Machine-learning estimates, not calculations

* P63/m Nb3Se4(11-20) on P42/mnm IrO2(101): estimated r²SCAN+rVV10 work of separation per unit area 1.73 J/m^2
* Ru(10-10)/Bi2GeO5(110): estimated r²SCAN+rVV10 (remark: this method failed a lab check: work of separation) work of separation per unit area 1.87 J/m^2
* trigonal Si3N4(10-10)/BiGaO3(001): estimated r²SCAN+rVV10 work of separation per unit area 2.56 J/m^2
* NbRh3(100)/ZrC(100): estimated r²SCAN+rVV10 work of separation per unit area 3.19 J/m^2
* B-terminated Ta2B(001) covered by W(110): estimated r²SCAN+rVV10 (remark: this method has passed no lab check, and failed one on pairs that react) interface separation energy 5.98 J/m^2
* Co2B(211)/AlTi4N3(0001): estimated r²SCAN+rVV10 work of separation per unit area 5.64 J/m^2
* WSe2(0001)/OsAl2(101): estimated r²SCAN+rVV10 work of separation per unit area 0.62 J/m^2
* BaF2(111) covered by Fe(110): estimated r²SCAN+rVV10 (remark: this method failed a lab check: a work of adhesion's change between two substrates) interface separation energy 0.71 J/m^2
* Nb2AlC(10-10)/cubic GaN(110): estimated r²SCAN+rVV10 (remark: this method failed a lab check: work of separation) work of separation per unit area 2.19 J/m^2
* Fd-3m La2Zr2O7(110) on R-3m RbHoO2(10-14): estimated r²SCAN+rVV10 work of separation per unit area 0.89 J/m^2
* AlInAs2(001) [zincblende (100)]/AgLaOS(001): estimated r²SCAN+rVV10 work of separation per unit area 1.73 J/m^2
* F-43m TiCoSb(110) on Pca21 PtGeSe(010): estimated r²SCAN+rVV10 work of separation per unit area 1.64 J/m^2
* Ti3Al(0001)/hexagonal Si3N4(10-10): estimated r²SCAN+rVV10 (remark: this method failed a lab check: work of separation) work of separation per unit area 3.62 J/m^2
* Fm-3m CdF2(110) on P63/mmc Na3Sb(10-10): estimated r²SCAN+rVV10 work of separation per unit area 1.25 J/m^2
* CuGaS2(101)/Ca3PN(110): estimated r²SCAN+rVV10 work of separation per unit area 1.16 J/m^2
* NbPd3(101)/cubic TaN(100): estimated r²SCAN+rVV10 work of separation per unit area 3.15 J/m^2